# ML estimates for real and hypothetical materials (not simulated directly)

When the (1 1 2) facet of GeTh₂Sc₂S₃ (space group I4/mmm) is calculated with ML-r²SCAN+rVV10, the work function is 2.97 eV. We ran ML-r2SCAN meta-GGA on the Ir–Gd exchange defect in pyrochlore gadolinium iridate (charge: 0) and found that its energy to exchange two nearby atoms is 3.33 eV. When the (1 1 0) facet of La₂ZnGe₃ (space group Fmmm) is calculated with ML-GGA-PBEsol, the surface energy is 0.89 J/m2. We ran ML-r²SCAN+rVV10 on an Au(001)/ZnF₂(100) (rutile type) stack (remark: this method failed a lab check) and found that its work of separation is 0.39 J/m².